Machine-learning estimates, not calculations

| formula | theory | remark | interface separation energy [J/m2] |
|---|---|---|---|
| SrCN$_{2}$(01-12)/Pb$_{2}$OClF(010) interface | ML-r²SCAN+rVV10 | - | 0.39 |
| NbB$_{2}$(11-20)/Cu(110) interface | ML-r²SCAN+rVV10 | - | 3.44 |
| Ag(111)/SrCl$_{2}$(111) interface | ML-r²SCAN+rVV10 | this method failed a lab check: work of separation | 0.38 |
| I4/mmm Pt2Si(112) on Pnma Sr2Sn(001) | ML-r²SCAN+rVV10 | this method failed a lab check: work of separation | 2.17 |
| Pt$_{3}$Si(10-1)/Mo$_{5}$Si$_{3}$(110) interface | ML-r²SCAN+rVV10 | - | 4.15 |
| Im-3m W(111) on Pmmn Ag3Sn(100) | ML-r²SCAN+rVV10 | - | 3.07 |
| I41md TaP(001) on Pnma PdSi(101) | ML-r²SCAN+rVV10 | - | 4.02 |
| Zr$_{3}$Te(110)/orthorhombic CsPbBr$_{3}$(010) interface | ML-r²SCAN+rVV10 | this method failed a lab check: work of separation | 2.01 |
| Cmcm NbB(001) on Fm-3m Na2Te(110) | ML-r²SCAN+rVV10 | this method failed a lab check: work of separation | 0.99 |
| CaGa$_{4}$O$_{7}$(20-1)/CaPdF$_{6}$(11-20) interface | ML-r²SCAN+rVV10 | - | 0.84 |
| Ni$_{3}$Sn$_{4}$(001)/Ti$_{2}$AlC(0001) interface | ML-r²SCAN+rVV10 | - | 3.74 |
| CrO$_{2}$(110)/RbSmS$_{2}$(10-14) interface | ML-r²SCAN+rVV10 | this method failed a lab check: work of separation | 0.97 |